Machine-learning estimates, not calculations

Compound  Functional  Remark  Result
platinum (100)/sodium selenide (111) stack  ML-r2SCAN+rVV10  this method failed a lab check: work of separation  separation work 1.07 J m⁻²
zirconium nitride (100)/iron palladium (001) stack  ML-r2SCAN+rVV10  -  separation work 3.6 J m⁻²
Pnma NiGe(101) on P63/mcm Hf5Al3N(10-10)  ML-r2SCAN+rVV10  -  separation work 3.37 J m⁻²
titanium carbide (100)/molybdenum digermanide (001) stack  ML-r2SCAN+rVV10  -  separation work 2.92 J m⁻²
aluminum (111)/AlB2-type yttrium disilicide (10-11) stack  ML-r2SCAN+rVV10  -  separation work 1.48 J m⁻²
ThRh3 (111)/thallium (10-10) stack  ML-r2SCAN+rVV10  -  separation work 2.2 J m⁻²
I4/mmm WSi2(001) on P4/mmm FePt(101)  ML-r2SCAN+rVV10  -  separation work 3.77 J m⁻²
lanthanum monotelluride (100)/SiC2N4 (110) stack  ML-r2SCAN+rVV10  this method failed a lab check: work of separation  separation work 0.68 J m⁻²
niobium (100)/lanthanum borate (101) stack  ML-r2SCAN+rVV10  this method failed a lab check: work of separation  separation work 1.33 J m⁻²
trinickel phosphide (101)/BaMg2Bi2 (0001) stack  ML-r2SCAN+rVV10  this method failed a lab check: work of separation  separation work 1.69 J m⁻²
I4/mmm TiAl3(112) on Pm-3m NdZn(100)  ML-r2SCAN+rVV10  -  separation work 2.59 J m⁻²
Pbcn V2C(010) on Pm-3m MgPd(111)  ML-r2SCAN+rVV10  -  separation work 3.25 J m⁻²
Co2MnSi (111)/aluminum carbide (0001) stack  ML-r2SCAN+rVV10  this method failed a lab check: work of separation  separation work 2.22 J m⁻²
copper dialuminide (211)/molybdenum (110) stack  ML-r2SCAN+rVV10  -  separation work 3.99 J m⁻²
P6/mmm ScB2(10-11) on P-3m1 Ta2C(0001)  ML-r2SCAN+rVV10  -  separation work 4.29 J m⁻²
vanadium (100)/MgAg (111) stack  ML-r2SCAN+rVV10  -  separation work 2.68 J m⁻²
cadmium (0001)/lead metaantimonate (11-20) stack  ML-r2SCAN+rVV10  this method failed a lab check: work of separation  separation work 1.05 J m⁻²
Ti2InN (0001)/zirconium silicon selenide (001) stack  ML-r2SCAN+rVV10  -  separation work 2.71 J m⁻²
TaNi3 (001)/potassium bromate (11-20) stack  ML-r2SCAN+rVV10  this method failed a lab check: work of separation  separation work 2.16 J m⁻²
Y2BiO2 (001)/potassium (110) stack  ML-r2SCAN+rVV10  -  separation work 1.14 J m⁻²
lithium (110) deposited on niobium disilicide (11−21) (C40 type)  ML-r2SCAN+rVV10  this method has passed no lab check, and failed one on pairs that react  ideal work of separation (W_sep) 2.16 J m⁻²
PdCu3 (110)/Ti3Se4 (10-10) stack  ML-r2SCAN+rVV10  -  separation work 2 J m⁻²
zirconium tritelluride (001)/rhodium monotelluride (10-10) stack  ML-r2SCAN+rVV10  -  separation work 0.39 J m⁻²
tantalum ditelluride (20-1)/ScPt (110) stack  ML-r2SCAN+rVV10  -  separation work 1.3 J m⁻²